Throughout this document, values are a machine-learned model's estimates of what the named functional would produce, not calculations or measurements. Some random noise has been added.

For the Sn_Si substitutional defect at the amorphous Ca0.8Ge0.2O1.2/SiGe(001) interface (remark: an idealized interface; a learned potential made the glass), the energy of segregation (dopant at the optimal interface site minus dopant in the semiconductor) at the estimated DFT (r2SCAN) level of theory is -0.2 eV.
With estimated hybrid DFT (HSE06), the sequential binding energy (energy with which the preformed neutral cluster holds one further neutral interstitial) for the Al_i defect added to a vacancy with two P on neighbouring lattice sites in diamond cubic silicon (No. 227) is 5.6 eV.
Density functional theory with estimated DFT (r2SCAN) puts the relaxed work of separation for Os(0001)/ZrO2-terminated BaZrO3(001) with fluorine impurities at 5.7e14 cm⁻² between film and substrate (remark: not checked against measurements) at 0.9 J/m2.
The table lists the estimated DFT (r2SCAN) interfacial segregation energy (energy at the preferred interface site, taking the semiconductor interior as zero) for the Fe3Si/Si(111) interface with a single sulfur interstitial (remark: an idealized interface) as about -2.23 eV.
If estimated r2SCAN+rVV10 is used for the Tl(0001)/B-terminated W2B(001) interface after the addition of oxygen at a coverage of 2/3 ML (remark: this method has passed no lab check, and failed one on pairs that react), the resulting relaxed adhesion energy (work per area to split the interface, minimized over which surface keeps the impurity) is 0.9 J/m2.
Entry for a Co-on-Si substitution next to Hf at an interstitial site in zinc-blende Si₀.₅Ge₀.₅ (ordered alloy): estimated hybrid DFT (HSE06) E_bind (neutral defects, energy released on pairing) = about 2.8 eV.
This section concerns the complex formed when one ruthenium atom in an interstitial position joins a dopant-vacancy complex of composition AsV in germanium (remark: all defects neutral), whose stepwise interstitial binding energy in estimated hybrid DFT (HSE06) is 3.3 eV.
With the estimated DFT (r2SCAN) functional, the relaxed separation work for Co(0001) deposited over chlorine at 0.29 monolayer coverage on YOF(0001) (remark: not checked against measurements) works out to 0.1 J/m2.
For a system consisting of a layer of Pd(001) on a substrate of CaO(001) with oxygen at an areal density of 3.5 nm^-2 sandwiched between them (remark: this method failed a lab check: a work of adhesion's change between two substrates), the estimated r2SCAN+rVV10 impurity-modified work of separation is 1.01 J/m2.
Evaluating the relaxed work of separation (cost per unit area of detaching the film, with the impurity on the more favourable face) for Nb(110) on Ta-terminated tungsten carbide-structured TaN(0001) with boron at a dose of 1.3e15 cm^-2 where the two meet (remark: not checked against measurements) with estimated DFT (r2SCAN) gives 5.5 J/m2.
Next is the silver-hydrogen pair (Ag_Cu–H_i) in Cu2O (Pn-3m), where estimated hybrid DFT (HSE06) puts the Eb for neutral pair from neutral constituents (energy cost of separating the pair) at 0.3 eV.
In the case of a layer of Ag(001) on a substrate of TeO2(101) with carbon at 0.80 monolayer coverage sandwiched between them (remark: not checked against measurements), the interfacial work of separation (both surfaces relaxed, impurity retained by the one that binds it more strongly) from estimated DFT (r2SCAN) is 0.3 J/m2.
For Y incorporated on the Ge sublattice paired with Zn incorporated on the Ge sublattice (Y_Ge–Zn_Ge) in zinc-blende Si0.5Ge0.5 (F-43m, ordered alloy), the binding energy Eb for neutral pair from neutral constituents (positive if bound) at the estimated hybrid DFT (HSE06) level of theory is 1.06 eV.
